# Properties predicted by machine learning (not simulated directly)

ML-DFT-r2SCAN gives SrSi2 (space group Fd-3m) a square root of the mean-square Fermi velocity of 7.24 ×10⁵ m/s.
ML-DFT-r2SCAN gives Cr2V5Mn2Si2B6 (space group P42/mmc) a square root of the mean-square Fermi velocity of 2.09 ×10⁵ m/s.
ML-DFT-r2SCAN predicts that GaLaO (space group Cmmm) has a square root of the mean-square Fermi velocity of 5.61 ×10⁵ m/s.
ML-DFT-r2SCAN gives PrZn4CuGePd3 (space group P63/mmc) a square root of the mean-square Fermi velocity of 6.23 ×10⁵ m/s.